Surrogate-model predictions for real and hypothetical materials (not first-principles results):

Calculations on a-MgO-HfO2 (48 mol% HfO2, balance MgO) with ML-r²SCAN (remark: a learned potential made the glass) yield a static dielectric constant ε0 of 15.
With ML-r²SCAN, we obtain for a-La0.53Si0.47OxNy (N/(N+O) = 0.37) (remark: a learned potential made the glass) a static dielectric constant ε0 of 18.
With ML-r²SCAN, we obtain for amorphous Hf51Pb25La24 oxide (remark: a learned potential made the glass) a static dielectric constant ε0 of 22.
With ML-r²SCAN, we obtain for a-Al2O3-TiO2-SiO2 (22.4 mol% TiO2 and 17.6 mol% SiO2, balance Al2O3) (remark: a learned potential made the glass) a static dielectric constant ε0 of 10.
Calculations on a-Si0.57Sr0.36La0.07OxNy (N/(N+O) = 0.56) with ML-r²SCAN (remark: a learned potential made the glass) yield a static dielectric constant ε0 of 12.
With ML-r²SCAN, we obtain for a-Al0.79Ge0.21O1.605 (remark: a learned potential made the glass) a static dielectric constant ε0 of 9.
Calculations on amorphous Si35Hf32B28Ir5 oxide with ML-r²SCAN (remark: a learned potential made the glass) yield a static dielectric constant ε0 of 7.4.
With ML-r²SCAN, we obtain for amorphous Y2O3/MgO-doped SiO2 (14.3 mol% Y2O3 and 9.1 mol% MgO) (remark: a learned potential made the glass) a static dielectric constant ε0 of 7.5.
Calculations on amorphous Y2O3-doped ZrO2 (17.6 mol% Y2O3) with ML-r²SCAN (remark: a learned potential made the glass) yield a static dielectric constant ε0 of 23.
Calculations on a-B0.66Ca0.34OxNy (N/(N+O) = 0.16) with ML-r²SCAN (remark: a learned potential made the glass) yield a static dielectric constant ε0 of 8.
Calculations on a-Si0.8Al0.2OxNy (N/(N+O) = 0.7) with ML-r²SCAN (remark: a learned potential made the glass) yield a static dielectric constant ε0 of 8.
With ML-r²SCAN, we obtain for a-Ta0.81La0.08Ga0.07Zr0.04O2.33 (remark: a learned potential made the glass) a static dielectric constant ε0 of 19.
With ML-r²SCAN, we obtain for a-Si0.72Al0.28OxNy (N/(N+O) = 0.12) (remark: a learned potential made the glass) a static dielectric constant ε0 of 5.2.
With ML-r²SCAN, we obtain for a-Hf0.71Al0.21Si0.08OxNy (N/(N+O) = 0.28) (remark: a learned potential made the glass) a static dielectric constant ε0 of 18.
Calculations on amorphous Sc51Mo49 oxide with ML-r²SCAN (remark: a learned potential made the glass) yield a static dielectric constant ε0 of 17.
With ML-r²SCAN, we obtain for a-Si0.51Sc0.3P0.19OxNy (N/(N+O) = 0.4) (remark: a learned potential made the glass) a static dielectric constant ε0 of 10.
With ML-r²SCAN, we obtain for a-La2O3-ZrO2-Al2O3 (33.8 mol% La2O3 and 7 mol% Al2O3, balance ZrO2) (remark: a learned potential made the glass) a static dielectric constant ε0 of 23.
With ML-r²SCAN, we obtain for a-Ga2O3-Al2O3-B2O3-ZrO2 (29.5 mol% Al2O3, 21.9 mol% B2O3 and 9.5 mol% ZrO2, balance Ga2O3) (remark: a learned potential made the glass) a static dielectric constant ε0 of 9.
Calculations on amorphous Zr46Si35Ca12B7 oxide with ML-r²SCAN (remark: a learned potential made the glass) yield a static dielectric constant ε0 of 12.
With ML-r²SCAN, we obtain for a-SiO2-Al2O3-La2O3 (25.2 mol% Al2O3 and 10.9 mol% La2O3, balance SiO2) (remark: a learned potential made the glass) a static dielectric constant ε0 of 8.
Calculations on amorphous Hf63La37 oxynitride with 6% N with ML-r²SCAN (remark: a learned potential made the glass) yield a static dielectric constant ε0 of 22.
Calculations on amorphous Si60N32Al8 oxide with ML-r²SCAN (remark: a learned potential made the glass) yield a static dielectric constant ε0 of 4.8.
Calculations on a-SiO2-Na2O-SrO (16.5 mol% SrO and 9.9 mol% Na2O, balance SiO2) with ML-r²SCAN (remark: a learned potential made the glass) yield a static dielectric constant ε0 of 6.2.
Calculations on a-HfO2-Nb2O5-ZrO2-Y2O3 (29.6 mol% ZrO2, 20.4 mol% Nb2O5 and 3.1 mol% Y2O3, balance HfO2) with ML-r²SCAN (remark: a learned potential made the glass) yield a static dielectric constant ε0 of 21.
With ML-r²SCAN, we obtain for amorphous Hf54Si27Al19 oxide (remark: a learned potential made the glass) a static dielectric constant ε0 of 12.
With ML-r²SCAN, we obtain for a-As17P7Se76 (remark: a learned potential made the glass) a static dielectric constant ε0 of 10.
Calculations on amorphous Ta71Al29 oxide with ML-r²SCAN (remark: a learned potential made the glass) yield a static dielectric constant ε0 of 14.
With ML-r²SCAN, we obtain for a-In0.68Ga0.19Al0.13O1.5 (remark: a learned potential made the glass) a static dielectric constant ε0 of 14.
With ML-r²SCAN, we obtain for a-Zr0.5Hf0.5OxNy (N/(N+O) = 0.2) (remark: a learned potential made the glass) a static dielectric constant ε0 of 24.
Calculations on a-Ge31S39Te30 with ML-r²SCAN (remark: a learned potential made the glass) yield a static dielectric constant ε0 of 13.
Calculations on amorphous Si78Al22 oxynitride with 40% N with ML-r²SCAN (remark: a learned potential made the glass) yield a static dielectric constant ε0 of 6.6.
With ML-r²SCAN, we obtain for a-Y0.89Ca0.11O1.445 (remark: a learned potential made the glass) a static dielectric constant ε0 of 17.